Rough figures, taken from calculations and perturbed at random.

The valence band lineup (Mo0.5W0.5S2 measured from PtSeTe) for 1L-PtSeTe/1L-Mo0.5W0.5S2 (remark: this method failed a lab check: barrier for holes), according to approximate r2SCAN+rVV10 with HSE06 band edges, is -1.46 eV.
With approximate r2SCAN+rVV10 with HSE06 band edges, the valence band lineup (phosphorene measured from SbI3) for 1L-SbI3/1L-phosphorene (remark: this method failed a lab check: barrier for holes) is 1.11 eV.
In approximate r2SCAN+rVV10 with HSE06 band edges, the valence band lineup (Mg(OH)2 measured from BiOCl) associated with 1L-BiOCl/1L-Mg(OH)2 (remark: unreliable, as it has next to no gap; this method failed a lab check: barrier for holes) is about 2.16 eV.
The approximate r2SCAN+rVV10 with HSE06 band edges result for the valence band lineup (SnS measured from GaGeTe) of 1L-GaGeTe/1L-SnS (remark: this method failed a lab check: barrier for holes) is 0.6 eV.
Approximate r2SCAN+rVV10 with HSE06 band edges predicts the valence band lineup (MoTe2 measured from WTeSe) for 1L-WTeSe/1L-MoTe2 (remark: this method failed a lab check: barrier for holes) to be about 0.2 eV.
Going by approximate r2SCAN+rVV10 with HSE06 band edges, the valence band lineup (PtS2 measured from MoTeS) for 1L-MoTeS/1L-PtS2 (remark: this method failed a lab check: barrier for holes) should be -0.49 eV.
Going by approximate r2SCAN+rVV10 with HSE06 band edges, the valence band lineup (PtSeTe measured from WSeTe) for 1L-WSeTe/1L-PtSeTe (remark: this method failed a lab check: barrier for holes) should be 0.1 eV.
Turning to 1L-Mo0.75W0.25Se2/1L-MoTeSe (remark: this method failed a lab check: barrier for holes), the approximate r2SCAN+rVV10 with HSE06 band edges valence band lineup (MoTeSe measured from Mo0.75W0.25Se2) amounts to about 0.29 eV.
In the approximate r2SCAN+rVV10 with HSE06 band edges description of 1L-BiI3/1L-InSe (remark: this method failed a lab check: barrier for holes), the valence band lineup (InSe measured from BiI3) is 0.3 eV.
With approximate r2SCAN+rVV10 with HSE06 band edges, the valence band lineup (ZrNBr measured from antimonene) for 1L-antimonene/1L-ZrNBr (remark: this method failed a lab check: barrier for holes) is -2.11 eV.
Question: For 1L-PtSe2/1L-arsenene (remark: this method failed a lab check: barrier for holes), what is the valence band lineup (arsenene measured from PtSe2) in approximate r2SCAN+rVV10 with HSE06 band edges? Answer: -0.2 eV.
[approximate r2SCAN+rVV10 with HSE06 band edges] The valence band lineup (MoTeSe measured from Mo0.75W0.25Se2) for 1L-Mo0.75W0.25Se2/1L-MoTeSe (remark: this method failed a lab check: barrier for holes) is -0.3 eV.
The valence band lineup (WSe2 measured from CH) that approximate r2SCAN+rVV10 with HSE06 band edges assigns to 1L-CH/1L-WSe2 (remark: this method failed a lab check: barrier for holes) is 0.15 eV.
We report the approximate r2SCAN+rVV10 with HSE06 band edges valence band lineup (MoSSe measured from PtSTe) for 1L-PtSTe/1L-MoSSe (remark: this method failed a lab check: barrier for holes) as about -0.45 eV.
